| Compound | Symmetry | Case | Method | Remark | Result |
|---|---|---|---|---|---|
| orthorhombic P (elemental phosphorus) | Cmce | dilute substitutional Be atom (Be(P)) | ML-r2SCAN+rVV10 | - | solution energy referenced to the solute's elemental chemical potential 0.43 eV |
| Cmcm V2B3(010) on I4/mmm Ba4As2O(001) | - | - | ML-r2SCAN+rVV10 with HSE06 band edges | this method failed a lab check | electron Schottky barrier -0.18 eV |
| Hf3ZrO8 | P-1 | Al on Hf's site | ML-DD-RSH-CAM | further charges may be stable | (0/-) charge transition level above the VBM 1.81 eV |
| hexagonal Nd6Ca2SrO12 | P-6 | - | ML-r2SCAN | - | formation energy per atom -3.44 eV atom⁻¹ |
| Rb3Au3Zn4 | P21/m | (112) surface | ML-r2SCAN | - | E_surf 0.41 J/m² |
| ML WSi2N4 contacted by Nb(100) | - | - | ML-r2SCAN+rVV10 | - | W_ad (unrelaxed) 0.79 J/m² |
| monoclinic AgTbSrS3 | C2/m | - | ML-r2SCAN and r2SCAN+rVV10 | - | ε_s 16.2 |
| monoclinic LiK2BO3 | C2 | (20-1)-oriented surface | ML-r2SCAN | - | E_surf 0.45 J/m² |